Machine-learning estimates, not calculations

hexagonal Si₃N₄ (101̄0)/SrAgP (0001) by estimated r2SCAN+rVV10 → ideal work of separation 1.85 J/m2
CuAu₃ (111)/AlAs (110) by estimated r2SCAN+rVV10 (remark: this method failed a lab check: work of separation) → ideal work of separation 1.47 J/m2
bcc W (111)/Si (100) by estimated r2SCAN+rVV10 (remark: this method failed a lab check: work of separation) → ideal work of separation 4.26 J/m2
R-3m PtCoO2(01-12) on Pm-3m NiAl(110) by estimated r2SCAN+rVV10 → ideal work of separation 2.71 J/m2